# Estimates from a network trained on simulations for real and hypothetical materials (not first-principles results)

formula & space group & method & total IR intensity [km/mol] \\
\hline
Ca$_2$MnTiO$_6$ & No. 225 & ML-r²SCAN+U and HSE06 & 19529 \\
Li4Al3Si3O12I & P-43n & ML-r2SCAN & 14732 \\
KDy2BiO6 & P21/c & ML-r²SCAN and HSE06 & 6780 \\
MnCrH$_5$ & No. 15 & ML-r²SCAN+U and HSE06 & 5867 \\
LiHoO$_2$ & No. 14 & ML-r2SCAN & 2594 \\
Ba$_2$O(SO$_4$) & No. 140 & ML-r²SCAN+U and HSE06 & 4376 \\
NaTlZrF$_6$ & No. 163 & ML-r2SCAN & 2684 \\
CaMnF4 & I41/a & ML-r²SCAN+U and HSE06 & 1525 \\